Estimates from a network trained on simulations (not first-principles results).

amorphous Sb14Ge7Se72Te7
functional: ML-r2SCAN+rVV10
remark: a learned potential made the glass
formation energy per atom: -0.06 eV per atom

40.4In$_{2}$O$_{3}$–35.3SnO$_{2}$–17.6ZnO–6.6Y$_{2}$O$_{3}$ glass (mol%)
functional: ML-r2SCAN+rVV10
remark: a learned potential made the glass
formation energy per atom: -1.93 eV per atom

amorphous Ti75Nb25 oxide
functional: ML-r2SCAN+rVV10
remark: a learned potential made the glass
formation energy per atom: -3.17 eV per atom

amorphous Ni85B10Nb5
functional: ML-r2SCAN meta-GGA
remark: a learned potential made the glass
formation energy per atom: 0.01 eV per atom

C$_{31}$N$_{26}$Si$_{32}$O$_{11}$ glass (2.807 g/cc)
functional: ML-r2SCAN+rVV10
remark: a learned potential made the glass
formation energy per atom: -0.68 eV per atom

amorphous Ni55Hf26W19
functional: ML-r2SCAN meta-GGA
remark: a learned potential made the glass
formation energy per atom: -0.12 eV per atom

57.6HfO$_{2}$–14.7La$_{2}$O$_{3}$–24.7GeO$_{2}$–2.9Y$_{2}$O$_{3}$ glass (mol%)
functional: ML-r2SCAN+rVV10
remark: a learned potential made the glass
formation energy per atom: -3.35 eV per atom

24.5Bi$_{2}$O$_{3}$–35WO$_{3}$–15.4Ga$_{2}$O$_{3}$–25.2ZnO glass (mol%)
functional: ML-r2SCAN+rVV10
remark: a learned potential made the glass
formation energy per atom: -1.84 eV per atom

54.3HfO$_{2}$–30.1SiO$_{2}$–15.6Nb$_{2}$O$_{5}$ glass (mol%)
functional: ML-r2SCAN+rVV10
remark: a learned potential made the glass
formation energy per atom: -3.25 eV per atom

75.4ZrO$_{2}$–9.1Y$_{2}$O$_{3}$–5.1Al$_{2}$O$_{3}$–10.3SiO$_{2}$ glass (mol%)
functional: ML-r2SCAN+rVV10
remark: a learned potential made the glass
formation energy per atom: -3.61 eV per atom

Ti$_{14}$P$_{86}$ glass
functional: ML-r2SCAN+rVV10
remark: a learned potential made the glass
formation energy per atom: -0.30 eV per atom

59.5Ga$_{2}$O$_{3}$–12.9In$_{2}$O$_{3}$–19SiO$_{2}$–8.6ZnO glass (mol%)
functional: ML-r2SCAN+rVV10
remark: a learned potential made the glass
formation energy per atom: -2.07 eV per atom